# Neural-network predictions for materials that may not exist (not calculations)

crystal; theory; remark; static dielectric constant
SiHfBOx glass (Si:Hf:B = 58:25:17); ML-r²SCAN; a learned potential made the glass; 5.95
As–Te–Se glass (5 at.% As, 22 at.% Te and 73 at.% Se); ML-r²SCAN; a learned potential made the glass; 15.0
tantalum zirconium oxide glass (Zr/(Ta+Zr) = 0.23); ML-r²SCAN; a learned potential made the glass; 19.8
amorphous H44Si31C25 at 2.402 g/cm³; ML-r²SCAN; a learned potential made the glass; 8.3
Zr-Si-O-N glass (cation ratio Zr:Si = 61:39, N/(N+O) = 0.55); ML-r²SCAN; a learned potential made the glass; 20.1
Ge–Te glass (54 at.% Ge and 46 at.% Te); ML-r²SCAN; a learned potential made the glass; 30.9
Si–Se–S glass (46 at.% Si, 41 at.% Se and 13 at.% S); ML-r²SCAN; a learned potential made the glass; 7.18
amorphous Zr42Al31Ni27 oxide; ML-r²SCAN; a learned potential made the glass; 16.5
TaWBaTiOx glass (Ta:W:Ba:Ti = 39:27:20:14); ML-r²SCAN; a learned potential made the glass; 14.7
TaAlBaOx glass (Ta:Al:Ba = 55:36:9); ML-r²SCAN; a learned potential made the glass; 13.4
Ge–Te–Se–S glass (19 at.% Ge, 58 at.% Te, 7 at.% Se and 16 at.% S); ML-r²SCAN; a learned potential made the glass; 20.0
amorphous Sn51In35Zr14 oxide; ML-r²SCAN; a learned potential made the glass; 16.2
tin silicon aluminum oxide glass (Si/(Sn+Si+Al) = 0.11, Al/(Sn+Si+Al) = 0.11); ML-r²SCAN; a learned potential made the glass; 13.0
amorphous W34Ga26Fe22Si18 oxide; ML-r²SCAN; a learned potential made the glass; 8.5
amorphous Nb53Si26Hf21 oxide; ML-r²SCAN; a learned potential made the glass; 13.8
HfYOx glass (Hf:Y = 53:47); ML-r²SCAN; a learned potential made the glass; 19.3
AlHfYOx glass (Al:Hf:Y = 44:29:27); ML-r²SCAN; a learned potential made the glass; 14.6
amorphous B87La13 oxide; ML-r²SCAN; a learned potential made the glass; 6.34
Hf-Zr-La-O-N glass (cation ratio Hf:Zr:La = 67:28:5, N/(N+O) = 0.5); ML-r²SCAN; a learned potential made the glass; 26.5
La-Zr-Hf-O-N glass (cation ratio La:Zr:Hf = 75:15:10, N/(N+O) = 0.05); ML-r²SCAN; a learned potential made the glass; 26.0
Ge–Sb–Te glass (38 at.% Ge, 37 at.% Sb and 25 at.% Te); ML-r²SCAN; a learned potential made the glass; 35.9
amorphous Ca47H24N29 at 2.139 g/cm³; ML-r²SCAN; a learned potential made the glass; 13.2
SnAlTeOx glass (Sn:Al:Te = 59:37:4); ML-r²SCAN; a learned potential made the glass; 12.8
GaTiOx glass (Ga:Ti = 62:38); ML-r²SCAN; a learned potential made the glass; 16.3